Estimated by a model fitted to DFT

At the ML-predicted r²SCAN+rVV10 level, NiSi3P4 (100) deposited on Zr3GeO8 (001) shows a work of separation of 0.98 J m⁻².

According to ML-predicted r²SCAN+rVV10, AgGaS2 (101) deposited on AlAs (110) has a work of separation of 0.79 J m⁻².

At the ML-predicted r²SCAN+rVV10 level, PbF4 (001) deposited on cubic CsPbBr3 (100) shows a work of separation of 0.7 J m⁻².

According to ML-predicted r²SCAN+rVV10, I41/amd Sn(101) on Fm-3m LaH2(111) has a work of separation of 1.45 J m⁻².

At the ML-predicted r²SCAN+rVV10 level, NiO (100) deposited on CuFeO2 (01-12) shows a work of separation of 1.91 J m⁻².

At the ML-predicted r²SCAN+rVV10 level, Al (111) deposited on PbS (100) (remark: this method failed a lab check: work of separation) shows a work of separation of 0.82 J m⁻².

According to ML-predicted r²SCAN+rVV10, Pnma LaCrO3(100) on P4mm BaTiO3(110) has a work of separation of 3.14 J m⁻².

According to ML-predicted r²SCAN+rVV10, Ti6Ge5 (110) deposited on CrB4 (001) has a work of separation of 4.03 J m⁻².

According to ML-predicted r²SCAN+rVV10, P6322 Ni3N(0001) on Pm-3m ScPd3(110) has a work of separation of 3.51 J m⁻².

At the ML-predicted r²SCAN+rVV10 level, GeF2 (011) deposited on BaS (100) shows a work of separation of 0.75 J m⁻².

At the ML-predicted r²SCAN+rVV10 level, fcc Co (110) deposited on CaMgC2O6 (10-11) (remark: this method failed a lab check: work of separation) shows a work of separation of 0.6 J m⁻².

At the ML-predicted r²SCAN+rVV10 level, Gd2BiO2 (103) deposited on ThIr5 (10-10) shows a work of separation of 2.34 J m⁻².